These calculated values have been blurred a little, so none is exact.

In this work, the Em along [0 0 1] for interstitial Ag diffusion in orthorhombic Si₂N₂O (1+ charge state) at the approximate HSE06 level is about 0.7 eV.
For a system consisting of interstitial B diffusion in C54 TiSi₂, the approximate r²SCAN Em along [1 1 0] is 1.60 eV.
With exchange and correlation described by approximate HSE06, the Em along [0 0 1] for interstitial P diffusion in zircon-type HfSiO₄ (1- charge state) is about 0.8 eV.
Turning to Ge migration by the interstitial mechanism in ZrSiO4 (I41/amd, zircon-type, charge +4) (remark: r2SCAN's barrier changed by +0.51 eV from the smaller supercell to the larger, so it may not be converged in the cell's size), the approximate r²SCAN Em along [0 0 1] amounts to 0.8 eV.
